a film of a-Pr0.5Zn0.5O0.91N0.23 on 4H-SiC was studied in ML-r²SCAN with hybrid band edges (remark: a learned potential made the glass; this method failed a lab check; 4f levels left out), where its electron barrier equals -0.78 eV. a film of a-Be0.7Hf0.3O1.3 on silicon was studied in ML-r²SCAN with hybrid band edges (remark: a learned potential made the glass; this method failed a lab check), where its electron barrier equals 2.09 eV. a film of a-Nd0.6Si0.4O1.7 on 4H-SiC was studied in ML-r²SCAN with hybrid band edges (remark: a learned potential made the glass; this method failed a lab check; 4f levels left out), where its electron barrier equals 1.36 eV. Within ML-r²SCAN with hybrid band edges, a film of a-Al0.8Nb0.2O1.7 on monolayer tungsten disulfide (remark: a learned potential made the glass; this method failed a lab check) is found to have an electron barrier of 1.11 eV. a film of a-Ta0.9Lu0.1O2.4 on monolayer tungsten disulfide was studied in ML-r²SCAN with hybrid band edges (remark: a learned potential made the glass; this method failed a lab check), where its electron barrier equals 0.79 eV. a film of a-Y0.6P0.4O1.9 on SiGe was studied in ML-r²SCAN with hybrid band edges, after melting in r²SCAN (remark: this method failed a lab check), where its electron barrier equals 3.07 eV. Within ML-r²SCAN with hybrid band edges, a film of a-As0.5Si0.5O1.64N0.41 on gallium nitride (remark: a learned potential made the glass; this method failed a lab check) is found to have an electron barrier of 2.52 eV. a film of a-Sm0.6Er0.4O1.09N0.27 on 4H-SiC was studied in ML-r²SCAN with hybrid band edges (remark: a learned potential made the glass; this method failed a lab check; 4f levels left out), where its electron barrier equals -0.24 eV.